Surrogate-model predictions

crystal, system, functional, result
polar orthorhombic HfO2, Sc_Hf-Cu_i pair, surrogate HSE06, binding energy of the pair in charge state +1 0.73 eV
quartz-type GeO2, Cu at a site normally held by Ge with Fe occupying one Ge site as its nearest neighbour, ML-predicted HSE06, binding energy evaluated at the host's own trapped hole's level 0.35 eV